Note: every value here is a machine-learned estimate of the named method's result; none was calculated or measured. Some random noise has been added.

Method: estimated HSE06; property: binding energy (cost of moving the two defects far apart, all species neutral); structure: the nearest-neighbour configuration of a single Se atom replacing O and Re substituting for Ti in tetragonal SrTiO3; value: 0.7 eV.
Question: For Si at a site normally held by O with an extra Ti atom between lattice sites as its nearest neighbour in SnO2, what is the binding energy (drop in energy from two distant neutral defects to one neutral pair) in estimated HSE06? Answer: -0.5 eV.
Estimated r2SCAN puts the bulk-to-interface segregation energy for the Pt3In/Si(110) heterointerface hosting the Mo interstitial (remark: an idealized interface) at -2.1 eV.
Turning to the vanadium interstitial immediately neighbouring Ga occupying one Ti site in SrTiO3, the estimated HSE06 binding energy (separated minus paired, all defects neutral) amounts to 3.6 eV.
In the case of one Te atom in place of a host O atom immediately neighbouring an empty O lattice site in In2O3 (remark: all defects neutral), the binding energy from estimated HSE06 is 0.61 eV.
Within the estimated HSE06 approximation, the pair binding energy (neutral charge states, negative if unbound) for substitutional C on the O site immediately neighbouring Sb on the Ge sublattice in quartz-type GeO2 takes the value 3.43 eV.
In this work, the best-site segregation energy (interface minus semiconductor interior) for one Ni atom in an interstitial position sitting between the NbB2 film and the Si(110) surface (remark: an idealized interface) at the estimated r2SCAN level is -1.9 eV.
Method: estimated r2SCAN; property: relaxed work of adhesion; structure: the Cu(001)-on-sinoite-type Si2N2O(010) interface carrying an amount of H equivalent to 0.54 ML (remark: not checked against measurements); value: 1.3 J/m².
The neutral-pair binding energy obtained with estimated HSE06 for a single Co interstitial in the first coordination shell of substitutional N on the O site in polar orthorhombic HfO2 is 4.5 eV.
Evaluating the interfacial segregation energy (energy at the preferred interface site, taking the semiconductor interior as zero) for one Ge atom in place of a host Si atom at the interface that Si(001) forms with amorphous Al2Mg2O5 (remark: an idealized interface; a learned potential made the glass) with estimated r2SCAN gives -0.04 eV.
For reference, the estimated r2SCAN+rVV10 relaxed adhesion energy (work per area to split the interface, minimized over which surface keeps the impurity) for Ni(111) bonded to Ta-ended TaN(0001) (tungsten carbide structure) with 3.0 Al atoms per square nanometre in between (remark: this method has passed no lab check, and failed one on pairs that react) is 5.4 J/m².
Going by estimated HSE06, the incremental interstitial binding energy for silicon containing an interstitial B atom attached to the vacancy-dopant cluster PV (remark: all defects neutral) should be about 6.79 eV.
